Approximate values from a learned model for materials that may not exist (not first-principles results).

formula & space group & system & functional & remark & result \\
\hline
WO2 & P63/mmc & interstitial W & ML-DFT-HSE06 & further charges may be stable & (0/-) defect level above the top of the valence band 1.96 eV \\
TiHfB4 & P6/mmm & - & ML-DFT-r2SCAN & - & room-temperature resistivity 6.0 μΩ-cm \\
melt-quenched amorphous Si-Ta-Zr-O (cation ratio Si:Ta:Zr = 51:25:24) & - & - & ML-DFT-r2SCAN & a learned potential made the glass & static relative permittivity 9.0 \\
amorphous P92Ti8 oxide & - & - & ML-r2SCAN+rVV10 & a learned potential made the glass & energy of formation ΔE_f -2.29 eV atom⁻¹ \\
InKO & C2/m & (10-1) facet & ML-r2SCAN+rVV10 & - & valence band maximum below the vacuum level 3.04 eV \\
K2Cs2GeO4 & C2/m & - & ML-DFT-r2SCAN & - & hole effective mass m_h* 10.4 m₀ \\
Sn10Te2Au5S3 & I-4 & - & ML-DFT-r2SCAN & - & predicted electronic band gap 0.00 eV \\
PdCo4Y2Si3 & P-4m2 & - & ML-DFT-r2SCAN & - & ħω_p 2.64 eV \\
junction between β-Ga2O3 and β-Al1.5Ga0.5O3 grown on β-Al1.5Ga0.5O3(001) & - & - & an ML model of a dielectric-dependent hybrid+SOC & this method failed a lab check & barrier height for holes going from β-Ga2O3 to β-Al1.5Ga0.5O3 0.30 eV \\
melt-quenched amorphous titanium-selenium-sulfur (25 at.% Ti, 46 at.% Se and 29 at.% S) & - & - & ML-r2SCAN+rVV10 & a learned potential made the glass & elastic modulus 28.3 GPa \\
Pt3Si on ZnTe(001) & - & - & ML-DFT-r2SCAN & - & interface energy per unit area 0.78 J/m^2 \\
Zn4Ni2Ge2Pt9 & P3 & - & ML-DFT-r2SCAN & - & ħω_p 3.05 eV \\